Machine-learning estimates, not calculations

When migration of the O_{C}–Vac_{C} pair in silicon carbide (P63mc) (4H, 1+ charge state) is calculated with ML-HSE, the migration barrier is 4.16 eV.